Estimates from a network trained on simulations for real and hypothetical materials (not first-principles results):

Calculations on the AlP0.5As0.5–In0.1875Al0.1875Ga0.625As heterointerface (substrate: GaAs(001)) with ML-HSE06 + spin-orbit coupling (remark: this method failed a lab check) yield an electron barrier from the first layer into the second layer of 0.1 eV.
Calculations on the Mg0.5Zn0.5S–Al0.75Ga0.25As0.6875Sb0.3125 heterointerface (substrate: Zn0.5Cd0.5Se(110)) with ML-HSE06 + spin-orbit coupling (remark: this method failed a lab check) yield an electron barrier from the first layer into the second layer of 0.4 eV.
Calculations on GaAs/ZnS0.375Se0.625 on GaP(001) with ML-HSE06 + spin-orbit coupling (remark: this method failed a lab check) yield an electron barrier from the first layer into the second layer of 0.0 eV.
With ML-HSE06 + spin-orbit coupling, we obtain for the Zn0.5625Mg0.4375S0.8125Te0.1875–GaSb0.5625As0.4375 heterointerface (substrate: Ge0.90625Sn0.09375(001)) (remark: this method failed a lab check) an electron barrier from the first layer into the second layer of -0.2 eV.
With ML-HSE06 + spin-orbit coupling, we obtain for the AlSb0.25As0.75–Ga0.125In0.875P heterointerface (substrate: In0.625Al0.375As(001)) (remark: this method failed a lab check) an electron barrier from the first layer into the second layer of -0.4 eV.
With ML-HSE06 + spin-orbit coupling, we obtain for the InP–MgSe0.75S0.25 heterointerface (substrate: InP(001)) (remark: this method failed a lab check) an electron barrier from the first layer into the second layer of 0.8 eV.
With ML-HSE06 + spin-orbit coupling, we obtain for the InAs–In0.5625Al0.125Ga0.3125P heterointerface (substrate: In0.375Al0.625As(001)) (remark: this method failed a lab check) an electron barrier from the first layer into the second layer of 0.8 eV.
With ML-HSE06 + spin-orbit coupling, we obtain for the In0.125Al0.875As0.5P0.5–AlP0.25As0.75 heterointerface (substrate: GaAs(001)) (remark: this method failed a lab check) an electron barrier from the first layer into the second layer of 0.0 eV.